# Properties predicted by machine learning (not simulated directly)

Co2RuCuN (cobalt ruthenium copper nitride) (No. 123)
functional: ML-r2SCAN meta-GGA
ε″ (interband, 5 eV): 8.6

ScRh4V intermetallic (No. 107)
functional: ML-r2SCAN meta-GGA
ε″ (interband, 5 eV): 8.9

Ba2V7Ga10Cu24 intermetallic (No. 139)
functional: ML-r2SCAN meta-GGA
ε″ (interband, 5 eV): 7.83

Ti2Fe2RhSn intermetallic (No. 164)
functional: ML-r2SCAN meta-GGA
ε″ (interband, 5 eV): 10.0

La8PtZn2 intermetallic (No. 12)
functional: ML-r2SCAN meta-GGA
ε″ (interband, 5 eV): 5.12

NiPIn4 (No. 123)
functional: ML-r2SCAN meta-GGA
ε″ (interband, 5 eV): 6.55

Er4VP2O (No. 6)
functional: ML-r2SCAN meta-GGA
ε″ (interband, 5 eV): 7.30

SrSc9Pd2 intermetallic (No. 141)
functional: ML-r2SCAN meta-GGA
ε″ (interband, 5 eV): 5.29

YRh9Fe3 intermetallic (No. 25)
functional: ML-r2SCAN meta-GGA
ε″ (interband, 5 eV): 6.97

Ti3Ta3Po2 (R32)
functional: ML-r2SCAN meta-GGA
ε″ (interband, 5 eV): 10.5

Gd2SiP3Ru4 (No. 166)
functional: ML-r2SCAN meta-GGA
ε″ (interband, 5 eV): 9.7

Sr5Zn4In intermetallic (No. 123)
functional: ML-r2SCAN meta-GGA
ε″ (interband, 5 eV): 3.38

Cu8Si3AsTe3 (No. 166)
functional: ML-r2SCAN+rVV10
ε″ (interband, 5 eV): 8.8

VCu7 intermetallic (No. 225)
functional: ML-r2SCAN meta-GGA
ε″ (interband, 5 eV): 6.15

In4SiBi3 (No. 12)
functional: ML-r2SCAN+rVV10
ε″ (interband, 5 eV): 3.23

Ca8Sm12Ni15Rh5 (Pmm2)
functional: ML-r2SCAN meta-GGA
ε″ (interband, 5 eV): 4.96

NiPtIn4 intermetallic (No. 123)
functional: ML-r2SCAN meta-GGA
ε″ (interband, 5 eV): 5.32

Y5Ca4Pd intermetallic (No. 123)
functional: ML-r2SCAN meta-GGA
ε″ (interband, 5 eV): 3.70

Ag3Au2Ga intermetallic (No. 25)
functional: ML-r2SCAN meta-GGA
ε″ (interband, 5 eV): 4.39

La2Al5NiAgPt4 (No. 12)
functional: ML-r2SCAN meta-GGA
ε″ (interband, 5 eV): 7.48

V3Pd7 intermetallic (No. 12)
functional: ML-r2SCAN meta-GGA
ε″ (interband, 5 eV): 6.93

RhIrIn4 intermetallic (No. 123)
functional: ML-r2SCAN meta-GGA
ε″ (interband, 5 eV): 9.4

YCo2Si2B (No. 215)
functional: ML-r2SCAN meta-GGA
ε″ (interband, 5 eV): 10.5

CaRhZn2 intermetallic (No. 166)
functional: ML-r2SCAN meta-GGA
ε″ (interband, 5 eV): 3.57

Sc3Co2Al9 intermetallic (No. 71)
functional: ML-r2SCAN meta-GGA
ε″ (interband, 5 eV): 11.0

ZrNbTe4 (zirconium niobium telluride) (No. 10)
functional: ML-r2SCAN meta-GGA
ε″ (interband, 5 eV): 9.3

Ag5Au3 intermetallic (No. 65)
functional: ML-r2SCAN meta-GGA
ε″ (interband, 5 eV): 4.19

Sc3Ni2Zn intermetallic (No. 25)
functional: ML-r2SCAN meta-GGA
ε″ (interband, 5 eV): 7.30

Hf5Ru6Sb (Immm)
functional: ML-r2SCAN meta-GGA
ε″ (interband, 5 eV): 15.8

La2YAlC (P4/mmm)
functional: ML-r2SCAN meta-GGA
ε″ (interband, 5 eV): 6.27

MgZrMn2Ge2 (magnesium zirconium manganese germanide) (No. 157)
functional: ML-r2SCAN meta-GGA
ε″ (interband, 5 eV): 10.3

Er4CuSi8Pt7 (No. 129)
functional: ML-r2SCAN meta-GGA
ε″ (interband, 5 eV): 8.39